Properties predicted by machine learning for known or invented materials:

At the ML-r2SCAN + spin-orbit coupling level, Na2CdI4 (sodium cadmium iodide) (I-4) shows a spin splitting ΔE_VB of 0.13 meV.
At the ML-r2SCAN + spin-orbit coupling level, Li2BeBr4 (I-42m) shows a spin splitting ΔE_VB of 1.40 meV.
According to ML-r2SCAN + spin-orbit coupling, C18H21O6V (P1) has a spin splitting ΔE_VB of 0.02 meV.
According to ML-r2SCAN + spin-orbit coupling, Ca2MgUO6 (P21/c) has a spin splitting ΔE_VB of 0.00 meV.
At the ML-r2SCAN + spin-orbit coupling level, RaSiAs2H4S8 (Pmc21) shows a spin splitting ΔE_VB of 0.99 meV.
At the ML-r2SCAN + spin-orbit coupling level, BaGa(SO4)2 (C2/m) shows a spin splitting ΔE_VB of 0.00 meV.
At the ML-r2SCAN + spin-orbit coupling level, K3TlBr6 (potassium thallium bromide) (Pm) shows a spin splitting ΔE_VB of 7.18 meV.
According to ML-r2SCAN + spin-orbit coupling, Y(OH)2I (P21/m) has a spin splitting ΔE_VB of 0.00 meV.
According to ML-r2SCAN + spin-orbit coupling, H26C26NClO8F2 (P1) has a spin splitting ΔE_VB of 0.00 meV.
At the ML-r2SCAN + spin-orbit coupling level, K3NaZr2O6 (potassium sodium zirconium oxide) (C2/m) shows a spin splitting ΔE_VB of 0.00 meV.
According to ML-r2SCAN + spin-orbit coupling, Sr3CaAsI15 (R-3m) has a spin splitting ΔE_VB of 0.00 meV.
According to ML-r2SCAN + spin-orbit coupling, Gd2SnI2 (P-3m1) has a spin splitting ΔE_VB of 0.00 meV.
At the ML-r2SCAN + spin-orbit coupling level, CsLi2Sb2HO8 (Cmm2) shows a spin splitting ΔE_VB of 0.03 meV.
According to ML-r2SCAN + spin-orbit coupling, Sr2MgS2Cl2 (I4/mmm) has a spin splitting ΔE_VB of 0.00 meV.
At the ML-r2SCAN + spin-orbit coupling level, Rb2Ag3Br5 (rubidium silver bromide) (C2/m) shows a spin splitting ΔE_VB of 0.00 meV.
According to ML-r2SCAN + spin-orbit coupling, C14H14B2CuN2O8S4 (P-1) has a spin splitting ΔE_VB of 0.00 meV.
According to ML-r2SCAN + spin-orbit coupling, C10H7F3P2O2 (P21) has a spin splitting ΔE_VB of 0.01 meV.
At the ML-r2SCAN + spin-orbit coupling level, Cu4ThTe4 (I-42m) shows a spin splitting ΔE_VB of 2.59 meV.
According to ML-r2SCAN + spin-orbit coupling, Bi2S5 (P21) has a spin splitting ΔE_VB of 19.60 meV.
According to ML-r2SCAN + spin-orbit coupling, BaB2Se6 (Cmce) has a spin splitting ΔE_VB of 0.00 meV.
According to ML-r2SCAN + spin-orbit coupling, Ag2NbSbO6 (R-3) has a spin splitting ΔE_VB of 0.00 meV.
According to ML-r2SCAN + spin-orbit coupling, Sr2HgS3 (strontium mercury sulfide) (Pnma) has a spin splitting ΔE_VB of 0.00 meV.
At the ML-r2SCAN + spin-orbit coupling level, Ni5H6ClNO5 (P-1) shows a spin splitting ΔE_VB of 0.00 meV.
According to ML-r2SCAN + spin-orbit coupling, Bi4O4TeCl2 (I4/mmm) has a spin splitting ΔE_VB of 0.00 meV.
At the ML-r2SCAN + spin-orbit coupling level, SrCaLaBiO6 (P-4n2) shows a spin splitting ΔE_VB of 0.12 meV.
According to ML-r2SCAN + spin-orbit coupling, Ba2PbS3O12 (R-3m) has a spin splitting ΔE_VB of 0.00 meV.
According to ML-r2SCAN + spin-orbit coupling, Rb5AgP2 (rubidium silver phosphide) (P63/mmc) has a spin splitting ΔE_VB of 0.00 meV.
According to ML-r2SCAN + spin-orbit coupling, Na2Bi5ReO11 (sodium bismuth rhenium oxide) (P63/mmc) has a spin splitting ΔE_VB of 0.00 meV.
According to ML-r2SCAN + spin-orbit coupling, Ba3BiIr (Pnma) has a spin splitting ΔE_VB of 0.00 meV.
At the ML-r2SCAN + spin-orbit coupling level, CoSb2Cl6 (P-1) shows a spin splitting ΔE_VB of 0.00 meV.
At the ML-r2SCAN + spin-orbit coupling level, SrYAuS3 (strontium yttrium gold sulfide) (Cmcm) shows a spin splitting ΔE_VB of 0.00 meV.
At the ML-r2SCAN + spin-orbit coupling level, AgPF6 (R-3m) shows a spin splitting ΔE_VB of 0.00 meV.